1. a-Al₂O₃ with a Ta₃Sr overlayer, interfacial oxygen 2 nm⁻²: ML-r²SCAN (remark: a learned potential made the glass) unrelaxed work of separation 2.33 J m⁻²
2. Al (space group I4/mmm), dilute Ti solute: ML-r²SCAN enthalpy of solution from the pure element -1.14 eV
3. LiInZrTe₄ (space group I-4), Li vacancy (V(Li)): ML-HSE (remark: further charges may be stable) ε(0/1-) − Ev 0.20 eV
4. Y2Ge2O7 (space group Fd-3m), Bi on Y's site: ML-r²SCAN with HSE06 band edges (remark: further charges may be stable) ε(0/1-) − Ev 4.62 eV